Surrogate-model predictions for materials that may not exist

Q: What does ML-r²SCAN give for the radium bismuth scandium oxide Ra₂BiScO₆ in #225?
A: The E_form is -2.60 eV per atom.